Machine-learning estimates, not calculations

crystal & theory & work of separation W_sep [J m⁻²] \\
\hline
Fd-3m NdMg2(100) on P4/mmm FePt(001) & estimated r²SCAN+rVV10 & 3.71 \\
PtSi(011)/PaIr₃(100) junction & estimated r²SCAN+rVV10 & 4.33 \\